Estimated by a model fitted to DFT

According to ML-r²SCAN+rVV10, an Im-3m Nb(111)/P-6m2 TaN(10-11) stack has a work per unit area to separate the interface into two free surfaces of 4.57 J/m2. At the ML-r²SCAN+rVV10 level, a Pnma GeSe(100)/Pm-3m KMgH3(110) stack shows a work per unit area to separate the interface into two free surfaces of 0.38 J/m2. According to ML-r²SCAN+rVV10, a P2_1/c Pt5Se4(001)/Cmcm ScGe2(010) stack has a work per unit area to separate the interface into two free surfaces of 2.26 J/m2. According to ML-r²SCAN+rVV10, a Fm-3m TaC(100)/Fm-3m LiCl(100) stack (remark: this method failed a lab check: work of separation) has a work per unit area to separate the interface into two free surfaces of 0.38 J/m2. According to ML-r²SCAN+rVV10, a Pm-3m YB6(111)/P-3m1 HfTe2(0001) stack has a work per unit area to separate the interface into two free surfaces of 0.49 J/m2. According to ML-r²SCAN+rVV10, a P2_13 PdGa(100)/Pnma Co2Si(001) stack has a work per unit area to separate the interface into two free surfaces of 3.11 J/m2. At the ML-r²SCAN+rVV10 level, a P6_3/mmc MoSe2(0001)/Pnnm CaBr2(010) stack shows a work per unit area to separate the interface into two free surfaces of 0.17 J/m2. According to ML-r²SCAN+rVV10, a Pm-3m ZrIr3(100)/Fm-3m Co2MnGe(110) stack has a work per unit area to separate the interface into two free surfaces of 4.99 J/m2. According to ML-r²SCAN+rVV10, P63/m Nb3Se4(10-10) on Fm-3m DyH2(111) has a work per unit area to separate the interface into two free surfaces of 1.39 J/m2. According to ML-r²SCAN+rVV10, an I4/mmm In(001)/P4/mbm Nb3Si2(110) stack has a work per unit area to separate the interface into two free surfaces of 2.72 J/m2. At the ML-r²SCAN+rVV10 level, Cmcm YSi(010) on Im-3m Nb(110) shows a work per unit area to separate the interface into two free surfaces of 2.28 J/m2. At the ML-r²SCAN+rVV10 level, C49-type TiSi2(001) with a Co(0001) overlayer (remark: this method has passed no lab check, and failed one on pairs that react) shows a reversible work per unit area to separate the interface into two free surfaces of 3.97 J/m2. At the ML-r²SCAN+rVV10 level, a P6_3/mmc ZrNi3(10-11)/P4/mmm CoPt(101) stack shows a work per unit area to separate the interface into two free surfaces of 4.09 J/m2. According to ML-r²SCAN+rVV10, a Fd-3m LaPt2(110)/P6_3/mmc Tc(0001) stack has a work per unit area to separate the interface into two free surfaces of 3.46 J/m2. At the ML-r²SCAN+rVV10 level, a P-3m1 MgCl2(0001)/P-3m1 Hf2N2S(0001) stack shows a work per unit area to separate the interface into two free surfaces of 0.33 J/m2. At the ML-r²SCAN+rVV10 level, diamond-type C(001) with a V(110) overlayer (remark: this method failed its lab check) shows a reversible work per unit area to separate the interface into two free surfaces of 5.22 J/m2. At the ML-r²SCAN+rVV10 level, a P4_2/mnm IrO2(110)/P4_2/mnm FeGa3(001) stack (remark: this method failed a lab check: work of separation) shows a work per unit area to separate the interface into two free surfaces of 2.76 J/m2. At the ML-r²SCAN+rVV10 level, Pmmn Cu3Sn(001) on I4/mmm TiAl3(001) shows a work per unit area to separate the interface into two free surfaces of 2.69 J/m2. According to ML-r²SCAN+rVV10, a Pbam Ru5Si3(110)/P-3m1 Co2AlSi2(01-11) stack has a work per unit area to separate the interface into two free surfaces of 4.49 J/m2. At the ML-r²SCAN+rVV10 level, a P6/mmm TaB2(0001)/Pm-3m LaZn(100) stack shows a work per unit area to separate the interface into two free surfaces of 3.69 J/m2. At the ML-r²SCAN+rVV10 level, an I4/mmm K2MgH4(001)/P4/nmm LaSF(101) stack shows a work per unit area to separate the interface into two free surfaces of 0.38 J/m2. At the ML-r²SCAN+rVV10 level, a P2_13 PdGa(111)/Fm-3m PtIn2(111) stack shows a work per unit area to separate the interface into two free surfaces of 2.29 J/m2. According to ML-r²SCAN+rVV10, a Pm-3m ZrRu(110)/P4_2/mmc PtS(101) stack (remark: this method failed a lab check: work of separation) has a work per unit area to separate the interface into two free surfaces of 3.13 J/m2. At the ML-r²SCAN+rVV10 level, a P-3m1 La2O3(01-11)/Pna2_1 ZnGeN2(010) stack shows a work per unit area to separate the interface into two free surfaces of 1.44 J/m2.